All values below are estimates from a machine-learned model of what the named method would give, not calculations or measurements. Some random noise has been added.

The entry for one Cr atom in an interstitial position held at the vacancy-dopant cluster In2V in diamond cubic elemental silicon records the surrogate DFT-HSE06 trapping energy (energy released when the neutral cluster binds one more neutral interstitial) as 1.6 eV.
We report the surrogate DFT-HSE06 E_bind (neutral defects, energy released on pairing) for a Cu-on-Si substitution adjacent to a Mn-on-Si substitution (Cu_Si–Mn_Si) in zinc-blende SiGe (F4̄3m, ordered alloy) as about 0.43 eV.
For one Fe atom in an interstitial position bound to the vacancy-dopant cluster Si2V in germanium (remark: all defects neutral), we find the surrogate DFT-HSE06 interstitial trapping energy to be 4.2 eV.
For the $\mathrm{Ga_{Si}}$–$\mathrm{Ni_{Si}}$ complex in zinc-blende SiGe (F$\bar{4}$3m, an ordered alloy), we find the surrogate DFT-HSE06 pairing energy (> 0 is attractive) for neutral defects to be 0.2 eV.
With the surrogate DFT-HSE06 functional, the pair binding energy for neutral defects (isolated defects minus complex) for the Al-Zn pair (Al(i)–Zn(i)) in elemental silicon works out to 1.1 eV.
With surrogate DFT-HSE06, the binding energy (positive if they attract) (between neutral defects) for Sc at a substitutional site neighboring Mo at a substitutional site (ScSi–MoSi) in diamond cubic Si (Fd-3m, #227) is 2.1 eV.
The surrogate DFT-HSE06 functional places the complex binding energy (energy cost of separating the pair) for neutral pair from neutral constituents for a complex of an Au dopant on a Ge site and a B dopant on a Si site in zinc-blende SiGe (modeled as an ordered alloy) at 0.1 eV.
In the case of H at an interstitial site attached to a cluster of one B substituted next to a vacancy in diamond cubic Si (Fd-3m) (remark: all defects neutral), the incremental interstitial binding energy from surrogate DFT-HSE06 is 2.7 eV.
Surrogate DFT-HSE06 puts the binding energy (energy cost of separating the pair) for neutral defects for the C_i-Zr_i associate in zincblende SiGe (F-43m, an ordered alloy) at 1.8 eV.
The surrogate DFT-HSE06 functional places the E_b (energy cost of separating the pair) for neutral pair from neutral constituents for vanadium at an interstitial site next to Sc at an interstitial site in zinc-blende SiGe (compositionally ordered alloy) at about 1.39 eV.
Q: What is the surrogate DFT-HSE06 binding energy (positive if they attract) (between neutral defects) for Cu on Ge's site next to interstitial Hf in diamond-cubic Ge (Fd-3m)? A: 2.39 eV.
The surrogate DFT-HSE06 functional places the binding energy (positive if they attract) (between neutral defects) for a Zr(Ge)-Mo(Ge) pair in α-Ge at about 1.4 eV.
The value we adopt for the surrogate DFT-HSE06 interstitial trapping energy of the N interstitial added to a single CV defect in germanium (remark: all defects neutral) is 3.0 eV.
Note on one Ti atom in an interstitial position added to the vacancy-dopant cluster PV in Si: interstitial trapping energy (energy before capture minus energy after, neutral charge states throughout) with surrogate DFT-HSE06 is about 3.2 eV.
The surrogate DFT-HSE06 data give the total vacancy-dopant binding energy for the vacancy-centred Al2BeV cluster in Si-I (remark: all defects neutral) as 4.0 eV.
[surrogate DFT-HSE06] The neutral-interstitial binding energy for B at an interstitial site trapped by a complex of one vacancy and three P on adjoining lattice sites in diamond cubic Si (No. 227) is 4.7 eV.
